Surrogate-model predictions

## I-42d SiO2(100) on I4/mmm Ba2ZrS4(001)
estimated r2SCAN+rVV10 results
interfacial work of separation: 1.7 J m-2

## TaRu(110) [P4/mmm] grown on GeTe(100) [Fm-3m]
estimated r2SCAN+rVV10 results
remark: this method failed a lab check: work of separation
interfacial work of separation: 2.51 J m-2

## Im-3m Cr(111) on Pbcn Mo2C(101)
estimated r2SCAN+rVV10 results
interfacial work of separation: 4.63 J m-2

## Ta(110) [Im-3m] grown on HfSiO4(110) [I41/amd]
estimated r2SCAN+rVV10 results
remark: this method failed a lab check: work of separation
interfacial work of separation: 1.88 J m-2

## BaNbO3(110) [Pm-3m] grown on Pd20Te7(01-12) [R-3]
estimated r2SCAN+rVV10 results
interfacial work of separation: 1.45 J m-2

## La(001) on SiO2(100) (rutile structure)
estimated r2SCAN+rVV10 results
remark: this method failed a lab check: a work of adhesion's change between two substrates
interfacial work of separation: 0.81 J m-2

## Pt(001) on Ta-ended TaN(10−11) (tungsten carbide structure)
estimated r2SCAN+rVV10 results
remark: this method has passed no lab check, and failed one on pairs that react
interfacial work of separation: 5.76 J m-2

## NiAl(110) on MoSi2(110) (molybdenum disilicide structure)
estimated r2SCAN+rVV10 results
remark: this method has passed no lab check, and failed one on pairs that react
interfacial work of separation: 3.36 J m-2

## Ni2In3(0001) [P-3m1] grown on YOF(01-12) [R-3m]
estimated r2SCAN+rVV10 results
remark: this method failed a lab check: work of separation
interfacial work of separation: 0.64 J m-2

## TaO2(110) [P42/mnm] grown on LaMg3(111) [Fm-3m]
estimated r2SCAN+rVV10 results
interfacial work of separation: 2.08 J m-2

## Ba4Sb2O(101) [I4/mmm] grown on WS2(0001) [P63/mmc]
estimated r2SCAN+rVV10 results
interfacial work of separation: 0.44 J m-2

## SmRh(111) [Pm-3m] grown on Cs2TeBr6(111) [Fm-3m]
estimated r2SCAN+rVV10 results
remark: this method failed a lab check: work of separation
interfacial work of separation: 1.45 J m-2